Values estimated by a neural network for possibly hypothetical materials (not calculations):

Compound & Symmetry & Case & Functional & Remark & Result \\
\hline
R-3m NaTmS2(10-14) on I4/mmm Dy2O2Te(103) & - & - & ML-r²SCAN+rVV10 with HSE06 band edges & 4f levels left out & ΔE_v (NaTmS2 relative to Dy2O2Te) -1.5 eV \\
tetragonal InPS4(001) surface & I-4, #82 & - & ML-r2SCAN meta-GGA & - & ionization potential 6.5 eV \\
monoclinic CaBi2ZrS6 (calcium bismuth zirconium sulfide) & P2_1/c, #14 & Ta_Zr & ML-r²SCAN with HSE06 band edges & further charges may be stable & (-/0) charge transition level above the VBM 1.9 eV \\
amorphous Si54Mg30Sc16 oxide & - & - & ML-HSE06 hybrid DFT & a learned potential made the glass & predicted gap with tail states 5.6 eV \\
monoclinic Ba6SbAs2P & P2_1/c, #14 & - & ML-r²SCAN+rVV10 & - & hole effective mass 3.0 m₀ \\
monoclinic Mg2CoTa2O8 (magnesium cobalt tantalum oxide) & C2/c, #15 & - & ML-r²SCAN+U, with HSE06's ε∞ & - & total (electronic + ionic) dielectric constant 14 \\
orthorhombic titanium monosilicide (110)/tetragonal CdZnTe2(100) [zincblende (110)] & - & - & ML-r²SCAN+rVV10 with HSE06 band edges & this method failed a lab check & Schottky barrier height for electrons 0.6 eV \\
Co4Ni2Rh3 & C2/m & (110) surface & ML-r2SCAN meta-GGA & - & r2SCAN E_ad(CO) -1.9 eV \\
rhombohedral gallium oxide (01-12)/rhombohedral NaScO2(10-14) heterostructure & - & - & ML-r²SCAN+rVV10 with HSE06 band edges & - & ΔE_v (Ga2O3 relative to NaScO2) -0.1 eV \\
Si-Sr-Ta-O-N glass (cation ratio Si:Sr:Ta = 49:42:9, N/(N+O) = 0.18) & - & - & an ML model of a learned potential & - & density 4.0 g/cm³ \\
monoclinic La5Co4Si4P4 & C2/m, #12 & - & ML-r2SCAN meta-GGA & - & average linear thermal expansion coefficient at 300 K 10 10⁻⁶/K \\
In0.25Ga0.75As0.75Sb0.25/InAs1−xPx (x = 0.875) heterojunction, (001) orientation, at the in-plane lattice constant of InP & - & - & ML-HSE06 + spin-orbit coupling & this method failed a lab check & ΔE_v (In0.25Ga0.75As0.75Sb0.25 relative to InAs0.125P0.875) 0.6 eV \\
Hf0.59Sc0.3Al0.11Ox glass & - & - & ML-r²SCAN+rVV10 & a learned potential made the glass & density 7.4 g/cm³ \\
orthorhombic Mn2Mo3O8 (manganese molybdenum oxide) & Cmc2_1, #36 & - & ML-r²SCAN+U & - & hole effective mass 10 m₀ \\
InxAl1−xAs (x = 0.1875)/Al0.3125Ga0.6875As0.875P0.125 heterojunction, (001) orientation, at the in-plane lattice constant of GaP & - & - & ML-HSE06 + spin-orbit coupling & this method failed a lab check & ΔE_v (In0.1875Al0.8125As relative to Al0.3125Ga0.6875As0.875P0.125) -0.1 eV \\
KY4Hg2GaN16 & P-3m1 & - & ML-r²SCAN+rVV10 & - & bulk modulus 55 GPa \\
triclinic Cu5Ag3GeSb6S15 & P-1, #2 & Rh_Cu & ML-r²SCAN+rVV10 with HSE06 band edges & further charges may be stable & (0/+) charge transition level above the VBM 0.7 eV \\
triclinic Ca3Hf5Co2Ge3B12 & P-1, #2 & - & ML-DFT (PBEsol) & - & predicted VBM–CBM gap 0.0 eV \\
SbRh12Ho3 & P4/mmm & (114) surface & ML-r2SCAN meta-GGA & - & r2SCAN E_ad(CO) -2.7 eV \\
tetragonal Ba4Bi2O (barium bismuth oxide) & I4mm, #107 & La_Ba, in the growth that favours it most & ML-r²SCAN+rVV10 with HSE06 band edges & further charges may be stable & defect formation energy at mid-gap -0.3 eV \\
monoclinic BaB2S4 & Cc, #9 & - & ML-r²SCAN and r²SCAN+rVV10 & - & ε_∞ 4.5 \\
Cu2HfO4 & Cmmm & - & ML-HSE06 hybrid DFT & - & ε_∞ 4.3 \\
Al0.6875Ga0.3125As0.375Sb0.625/Hg0.5625Zn0.4375S0.8125Te0.1875 heterojunction, (001) orientation, at the in-plane lattice constant of InP & - & - & ML-HSE06 + spin-orbit coupling & this method failed a lab check & ΔE_c (Hg0.5625Zn0.4375S0.8125Te0.1875 relative to Al0.6875Ga0.3125As0.375Sb0.625) -1.2 eV \\
orthorhombic MgWO4 (magnesium tungsten oxide) & Cmcm, #63 & at 300 K & ML-r2SCAN meta-GGA & - & lattice thermal conductivity κ_pure of isotopically pure material 7 W/(m K) \\
amorphous SiO2/HfO2 stack with an oxide layer whose cations are 50% radium and 50% tellurium & - & - & ML-r2SCAN meta-GGA & a learned potential made the glass; this method failed a lab check; the HfO2 is largely crystalline & threshold voltage shift -1.11 V \\
C14H12N6O6Sr & P21/c & - & ML-r²SCAN+rVV10 & - & predicted VBM–CBM gap 3.0 eV \\
NiSb24Pd7 & R-3m & - & ML-r²SCAN+rVV10 & - & ħω_p 3.4 eV \\
OsLu/amorphous hafnium silicate interface & - & - & ML-r2SCAN meta-GGA & a learned potential made the glass; this method failed a lab check & effective workfunction Φ_eff 3.8 eV \\
tetragonal InGaP2 (indium gallium phosphide) & I-42d, #122 & (100) facet & ML-r²SCAN+rVV10 & - & ionization potential 5.5 eV \\
W-La-O-N glass (cation ratio W:La = 61:39, N/(N+O) = 0.9) & - & - & ML-r²SCAN with HSE06's shift & a learned potential made the glass; this method failed a lab check & predicted optical band gap E_g from the Tauc plot 3.0 eV \\
MgO & I41/a & (110) surface & ML-r2SCAN meta-GGA & - & surface energy γ 1.2 J/m2 \\
AlTa2Te4 & Fd-3m & - & ML-HSE06 hybrid DFT & - & predicted VBM–CBM gap 0.0 eV \\